Estimates for ideal, clean interfaces

estimated r²SCAN+rVV10 predicts that Pm-3m VRh3(110) on I4/mmm Gd2BiO2(001) has a work of interfacial separation of 3.2 J/m2.
estimated r²SCAN+rVV10 gives the I41/a CaWO4(001)/R-3c Fe2O3(01-12) interface a work of interfacial separation of 1.5 J/m2.
estimated r²SCAN+rVV10 predicts that the Pnma NiGe(001)/Pnma Ni2Si(100) interface has a work of interfacial separation of 2.9 J/m2.
estimated r²SCAN+rVV10 gives Cmcm TiSi2(010) on P-3m1 CaO2H2(0001) (remark: this method failed a lab check: work of separation) a work of interfacial separation of 0.6 J/m2.
estimated r²SCAN+rVV10 gives the Pm-3m BaMoO3(100)/I4/mmm WSi2(101) interface a work of interfacial separation of 2.3 J/m2.
estimated r²SCAN+rVV10 gives the P63/mmc Ti(10-11)/I4/mmm Pt2Si(101) interface a work of interfacial separation of 4.2 J/m2.
estimated r²SCAN+rVV10 gives the Pm-3n V3Si(111)/I4/mmm In(001) interface a work of interfacial separation of 2.7 J/m2.
estimated r²SCAN+rVV10 predicts that C2/m Ni3Sn4(001) on R-3m KSmS2(10-14) (remark: this method failed a lab check: work of separation) has a work of interfacial separation of 0.7 J/m2.
estimated r²SCAN+rVV10 predicts that P21/c MoO2(100) on P-6m2 WC(11-20) has a work of interfacial separation of 3.1 J/m2.
estimated r²SCAN+rVV10 gives the Pm-3m NbRh3(100)/Cmc21 SrBi2Ta2O9(100) interface (remark: this method failed a lab check: work of separation) a work of interfacial separation of 3.1 J/m2.
estimated r²SCAN+rVV10 predicts that rock salt-type TaN(001) covered by Ir(001) (remark: this method has passed no lab check, and failed one on pairs that react) has a work of separation (WoS) of 4.9 J/m2.
estimated r²SCAN+rVV10 gives the Pm-3m Ni3Si(110)/Cmcm BaPd(010) interface a work of interfacial separation of 2.1 J/m2.
estimated r²SCAN+rVV10 gives the F-43m BN(110)/P212121 ZnO2H2(001) interface a work of interfacial separation of 1.3 J/m2.
estimated r²SCAN+rVV10 gives the Pbam Y4C5(110)/P-3m1 Sb2Te(0001) interface a work of interfacial separation of 1 J/m2.
estimated r²SCAN+rVV10 predicts that SrMoO3(110) covered by Zn(0001) (remark: this method has passed no lab check, and failed one on pairs that react) has a work of separation (WoS) of 0.9 J/m2.
estimated r²SCAN+rVV10 predicts that the Fd-3m C(111)/F-43m InSb(111)A interface has a work of interfacial separation of 3 J/m2.
estimated r²SCAN+rVV10 predicts that P42/mnm MnO2(110) on I-42d CuInS2(101) has a work of interfacial separation of 1.4 J/m2.
estimated r²SCAN+rVV10 gives the Fd-3m Ge(110)/Fddd Ag2SO4(011) interface a work of interfacial separation of 1.1 J/m2.
estimated r²SCAN+rVV10 gives the Pca21 HfO2(100)/P-3m1 Li2CeP2(0001) interface a work of interfacial separation of 0.6 J/m2.
estimated r²SCAN+rVV10 gives Fm-3m Ir(111) on Pa-3 PdSb2(111) a work of interfacial separation of 2.9 J/m2.
estimated r²SCAN+rVV10 predicts that the F-43m CdSe(110)/Pa-3 SrN2O6(110) interface has a work of interfacial separation of 0.3 J/m2.
estimated r²SCAN+rVV10 gives the Pm-3m TiRe(110)/Pa-3 PdAs2(110) interface a work of interfacial separation of 3.6 J/m2.
estimated r²SCAN+rVV10 gives Pca21 ZrO2(100) on R-3 MnTiO3(10-14) a work of interfacial separation of 1.8 J/m2.
estimated r²SCAN+rVV10 gives the P-3m1 HfTe2(0001)/P-3m1 La2O3(01-11) interface (remark: this method failed a lab check: work of separation) a work of interfacial separation of 0.5 J/m2.